ML estimates

Task: estimate the ML-r2SCAN result for rhombohedral Mo6Zr6CN (R-3m).
Answer: formation energy from the elements -0.5 eV atom⁻¹

Q: What does an ML model of a dielectric-dependent hybrid+SOC give for the junction between Sr0.5Pb0.5Hf0.5Ti0.5O3 and LaAlxSc1−xO3 (x = 0.25), (001) orientation, at the in-plane lattice constant of LaScO3 (remark: this method failed a lab check)?
A: The valence band offset ΔEv (positive if lower in LaAl0.25Sc0.75O3) is 0.8 eV.

Q: What does ML-r2SCAN give for Mn in dilute solid solution in hexagonal Re (P6_3/mmc)?
A: The ΔH_sol (elemental solute reference) is 0.2 eV.

Task: estimate the ML-r²SCAN with HSE06 band edges result for a vacant Fe site in orthorhombic GaFeSeS (I2_12_12_1) (remark: further charges may be stable).
Answer: ε(0/-1) − Ev 0.8 eV

Task: estimate the ML-r²SCAN+U result for rhombohedral Ni3ZnO4 (R-3m) (remark: without LO-TO splitting).
Answer: highest phonon wavenumber at q = 0 (without LO–TO splitting) 551 1/cm

Q: What does ML-r2SCAN give for orthorhombic Sn5NiY3 (Pbam)?
A: The ρ(300 K) is 45 μΩ·cm.

Task: estimate the ML-HSE06 result for an interstitial Ag atom in orthorhombic HfO2 (Pca2_1) (remark: further charges may be stable).
Answer: ε(+1/0) − Ev 4.5 eV

Task: estimate the ML-r²SCAN+rVV10 result for Fm-3m LiBr(100) on I-42d CuGaS2(110) (remark: this method failed a lab check).
Answer: work of separation W_sep 0.4 J/m²

Task: estimate the ML-PBEsol result for the orthorhombic Ga3MnMg2(112) surface (Cmcm).
Answer: work function Φ 4.0 eV

Q: What does ML-r²SCAN+rVV10 give for monoclinic Sn5H7N3O3 (P2_1/c)?
A: The formation energy from the elements is -0.6 eV atom⁻¹.

Task: estimate the ML-r2SCAN result for a-Ta0.52Al0.48O1.139N0.587 (remark: a learned potential made the glass).
Answer: E_form -2.3 eV atom⁻¹

Q: What does ML-HSE06+SOC give for the junction between InxAl1−xP (x = 0.375) and AlxGa1−xAs (x = 0.25), (001) orientation, at the in-plane lattice constant of GaAs (remark: this method failed a lab check)?
A: The valence band offset ΔEv (positive if lower in Al0.25Ga0.75As) is -0.7 eV.

Q: What does ML-r2SCAN give for the monoclinic IrCd3Se6(100) surface (P2_1/c)?
A: The surface energy γ is 0.4 J/m².

Q: What does ML-r²SCAN with HSE06 band edges give for a NbIr/InP(001) Schottky contact (remark: this method failed a lab check)?
A: The electron barrier height is 0.3 eV.

Task: estimate the ML-RPBE result for the (0001) surface of Y3Fe2Ni4Sn7Ge2 (P3m1).
Answer: H adsorption energy (RPBE) -0.2 eV

Q: What does ML-r2SCAN give for the tetragonal La6Si10GePd6Ru2(111) surface (P4/nmm)?
A: The surface energy γ is 1.3 J/m².

Q: What does ML-r²SCAN+rVV10 with HSE06 band edges give for cubic InAs(110) deposited on cubic HoNiSb(110) (remark: 4f levels left out)?
A: The valence band offset ΔEv (positive if lower in HoNiSb) is -0.7 eV.

Task: estimate the ML-r2SCAN result for orthorhombic SnAgGeF (Cmm2).
Answer: free-carrier plasma frequency 3.4 eV

Q: What does ML-r2SCAN give for rhombohedral Cu3FeSc2 (R-3m)?
A: The bulk modulus K is 114 GPa.

Q: What does ML-r2SCAN give for orthorhombic C12H12CdO6 (C222_1)?
A: The clamped-ion permittivity ε∞ computed with the r2SCAN functional is 2.8.

Q: What does ML-r²SCAN+rVV10 with HSE06 band edges give for monolayer WS2 on Ir(100) (remark: this method failed a lab check)?
A: The electron barrier height is 0.9 eV.

Q: What does ML-r2SCAN give for a-(Ta2O5)0.6(Al2O3)0.22(Y2O3)0.18 (remark: a learned potential made the glass)?
A: The static dielectric constant ε0 is 16.

Task: estimate the ML-RPBE result for the hexagonal GaNi3Y2(0001) surface (P6_3/mmc).
Answer: O adsorption energy (RPBE) -1.5 eV

Task: estimate the ML-r2SCAN result for the (012) surface of Ca2Pd5Zn5 (Pmmm).
Answer: surface energy γ 1.2 J/m²

Q: What does ML-r2SCAN give for a neutral vacant N site in monoclinic RhCa4N (C2/c) (in the nitrogen-rich limit)?
A: The formation energy E_f is 2.2 eV.

Task: estimate the ML-r²SCAN+rVV10 result for tetragonal AuNa2Cl5 (P-42_1m).
Answer: hole eff. mass 4 m_0

Q: What does ML-r²SCAN+U give for FeSn2O2(PO4)2 (P21/c)?
A: The estimated bandgap is 1.6 eV.

Q: What does ML-r2SCAN give for amorphous SiO2/HfO2 with a mixed-oxide dipole layer (75% Th, 25% Ce) (remark: a learned potential made the glass; this method failed a lab check; the HfO2 is largely crystalline)?
A: The threshold voltage shift ΔVth is -0.44 V.

Task: estimate the ML-PBEsol result for hexagonal Li4PrB (P6/mmm).
Answer: ρ(300 K) 41 μΩ·cm

Task: estimate the ML model of the study of adsorption in HSE06+D4 (starting from r²SCAN's structures) result for the trigonal Ir3FeSc4(11-20) surface (P-3).
Answer: adsorption energy of hydrogen from HSE06 with the D4 dispersion correction -1.2 eV

Task: estimate the ML-PBE0 result for Gd on Ca's site in K4Ca3Hf3Ag2O12 (P-1) (remark: further charges may be stable; 4f levels left out).
Answer: ε(+1/0) − Ev 4.2 eV

Task: estimate the ML-r2SCAN result for tetragonal AlAgGeTe4 (I-4) (temperature: 300).
Answer: average LTC at 300 K excluding isotope scattering, from r2SCAN Boltzmann transport calculations 2.4 W/mK